formula	symmetry	case	method	remark	result
Sb₂Te₃ monolayer supported on Ta₂Se	-	-	ML-r²SCAN+rVV10 with HSE06 band edges	this method failed a lab check	ΦBn -0.25 eV
AgScSe₂(0001) grown on Ba₃GeO(010)	-	-	ML-r²SCAN+rVV10	this method failed a lab check	work of separation 1.36 J/m²
Pt₃Sc	Pm3̄m, #221	-	ML-r2SCAN	-	bulk elastic modulus 220 GPa
GaCuO₂	P6₃/mmc, #194	neutral O monovacancy (V_{O}), oxygen chemical potential at its upper limit	ML-r2SCAN	-	defect formation enthalpy ΔHf 4.86 eV
YCu4Al8	I4/mmm	-	ML-r2SCAN	-	intraband plasma frequency 4.53 eV
K₂NHS₂O₆(311̄) slab	C2/c, #15	-	ML-r2SCAN	-	valence band maximum below the vacuum level 6.61 eV
VMnCuO₄(101) slab	Pnma, #62	-	ML-r2SCAN	-	valence band maximum below the vacuum level 4.63 eV
AuGaBi	R-3m	-	ML-r2SCAN	-	shear elastic modulus 11.2 GPa